Q: What does ML-r2SCAN+rVV10 give for RuAl(110) on Ta-ended TaB2(0001) (aluminium diboride structure) (remark: this method failed a lab check)?
A: The work of separation W_sep is 5.38 J/m^2.

Task: estimate the ML-r2SCAN with HSE06's shift result for Bi27Nb27Sb46 glass (remark: a learned potential made the glass; this method failed a lab check).
Answer: predicted Tauc gap energy ET 1.27 eV

Q: What does ML-r2SCAN+D3 give for amorphous Ge27Sb11S62 (remark: a learned potential made the glass)?
A: The form. energy is -0.25 eV per atom.

Task: estimate the ML-HSE06 hybrid DFT result for the (010) surface of GaAlSe3 in Cc (from the bulk band edges).
Answer: ionization potential 6.17 eV